P-3m1 La2O3(0001) on Fd-3m Si(100) was studied in ML-r2SCAN+rVV10 with HSE06 band edges, where its valence offset (film less substrate) equals -3.03 eV.
Within ML-r2SCAN+rVV10 with HSE06 band edges, a P63/mmc BN(0001)/Pnma Sb2Se3(100) heterostructure, coincidence cell 2 is found to have a valence offset (film less substrate) of -1.35 eV.
Within ML-r2SCAN+rVV10 with HSE06 band edges, Fd-3m ZnAl2S4(100) on Fm-3m SrO(100) is found to have a valence offset (film less substrate) of -0.80 eV.
Within ML-r2SCAN+rVV10 with HSE06 band edges, P63mc BeO(10-10) on I-42d CuInSe2(110) is found to have a valence offset (film less substrate) of -3.51 eV.
Within ML-r2SCAN+rVV10 with HSE06 band edges, F-43m CdTe(100) on Fm-3m BaTe(100) is found to have a valence offset (film less substrate) of 0.44 eV.
Within ML-r2SCAN+rVV10 with HSE06 band edges, a Pm-3m Ca3BiN(110)/P63/mmc MoTe2(0001) heterostructure is found to have a valence offset (film less substrate) of 1.24 eV.
Within ML-r2SCAN+rVV10 with HSE06 band edges, a Pmc21 AlInN2(100) [wurtzite (11-20)]/Pm-3m BaSnO3(100) heterostructure is found to have a valence offset (film less substrate) of 1.63 eV.
Within ML-r2SCAN+rVV10 with HSE06 band edges, F-43m AlAs(110) on P-3m1 Er2O2Se(0001) (remark: 4f levels left out) is found to have a valence offset (film less substrate) of 0.63 eV.
Within ML-r2SCAN+rVV10 with HSE06 band edges, P-3m1 Mg3Sb2(10-11) on I-42d CuInSe2(110), fit 2 is found to have a valence offset (film less substrate) of 0.69 eV.
P-3m1 MgI2(0001) on Cmc21 Si2N2O(100) was studied in ML-r2SCAN+rVV10 with HSE06 band edges, where its valence offset (film less substrate) equals 3.10 eV.
P63/mmc MoS2(0001) on I4/mmm Rb2CaH4(001) was studied in ML-r2SCAN+rVV10 with HSE06 band edges, where its valence offset (film less substrate) equals -0.34 eV.
Within ML-r2SCAN+rVV10 with HSE06 band edges, F-43m GaN(110) on P21/m ZrSe3(001) is found to have a valence offset (film less substrate) of -0.31 eV.
a F-43m CdTe(111)A/F-43m InP(100) heterostructure was studied in ML-r2SCAN+rVV10 with HSE06 band edges, where its valence offset (film less substrate) equals 0.12 eV.
Within ML-r2SCAN+rVV10 with HSE06 band edges, a C2/m In2Ge2O7(010)/Pm-3m Sr3BiN(100) heterostructure is found to have a valence offset (film less substrate) of -4.06 eV.
a Cmc21 BaMgF4(010)/R-3m B6As(10-11) heterostructure was studied in ML-r2SCAN+rVV10 with HSE06 band edges, where its valence offset (film less substrate) equals -3.71 eV.
F-43m ZnS(100) on I4mm Pb2ZrTiO6(110) [perovskite (100)] was studied in ML-r2SCAN+rVV10 with HSE06 band edges, where its valence offset (film less substrate) equals -0.02 eV.
R-3c TeO3(01-12) on P2/c ScTaO4(110), fit 2 was studied in ML-r2SCAN+rVV10 with HSE06 band edges, where its valence offset (film less substrate) equals -1.10 eV.
a P-4m2 InGaAs2(100) [zincblende (110)]/F-43m ZnTe(100) heterostructure was studied in ML-r2SCAN+rVV10 with HSE06 band edges, where its valence offset (film less substrate) equals 0.15 eV.
Within ML-r2SCAN+rVV10 with HSE06 band edges, a Fm-3m NaBr(110)/R-3m CaCN2(01-12) heterostructure is found to have a valence offset (film less substrate) of -1.27 eV.
a Fdd2 PdF4(100)/Pnnm CoSe2(001) heterostructure was studied in ML-r2SCAN+rVV10 with HSE06 band edges, where its valence offset (film less substrate) equals -1.30 eV.
a P-4m2 AlInP2(100) [zincblende (110)]/I4/mmm Ca4P2O(110) heterostructure was studied in ML-r2SCAN+rVV10 with HSE06 band edges, where its valence offset (film less substrate) equals -0.51 eV.
a Fddd Sc2Se3(001)/F-43m CdTe(110) heterostructure was studied in ML-r2SCAN+rVV10 with HSE06 band edges, where its valence offset (film less substrate) equals -0.04 eV.
R-3m Bi4Te3(10-14) on C2/c Lu2SiO5(10-1) was studied in ML-r2SCAN+rVV10 with HSE06 band edges, where its valence offset (film less substrate) equals 3.88 eV.
a Fm-3m SrF2(110)/P42/nmc HfO2(101) heterostructure was studied in ML-r2SCAN+rVV10 with HSE06 band edges, where its valence offset (film less substrate) equals -2.28 eV.
Within ML-r2SCAN+rVV10 with HSE06 band edges, P-3m1 MgCl2(0001) on P-3c1 Mg4Nb2O9(0001) is found to have a valence offset (film less substrate) of -2.70 eV.
Fm-3m SrSe(100) on Pm-3m KTaO3(110) was studied in ML-r2SCAN+rVV10 with HSE06 band edges, where its valence offset (film less substrate) equals 2.65 eV.
Within ML-r2SCAN+rVV10 with HSE06 band edges, a P-6m2 GaSe(0001)/P4mm BaTiO3(110) heterostructure, coincidence cell 3 is found to have a valence offset (film less substrate) of 1.62 eV.
Within ML-r2SCAN+rVV10 with HSE06 band edges, a Cmcm Ta3N5(110)/R-3m KPrO2(10-14) heterostructure (remark: 4f levels left out) is found to have a valence offset (film less substrate) of 1.47 eV.
Within ML-r2SCAN+rVV10 with HSE06 band edges, Pna21 ZnSiN2(010) on Cmcm Ca3VN3(100) is found to have a valence offset (film less substrate) of -1.78 eV.
Within ML-r2SCAN+rVV10 with HSE06 band edges, a Fd-3m Gd2Ti2O7(110)/Fd-3m Si(100) heterostructure, coincidence cell 3 (remark: 4f levels left out) is found to have a valence offset (film less substrate) of -3.37 eV.
a P3121 BiPO4(0001)/I-42d CuGaS2(101) heterostructure was studied in ML-r2SCAN+rVV10 with HSE06 band edges, where its valence offset (film less substrate) equals -2.45 eV.
Within ML-r2SCAN+rVV10 with HSE06 band edges, a Fm-3m SrF2(111)/P41212 TeO2(110) heterostructure is found to have a valence offset (film less substrate) of -2.92 eV.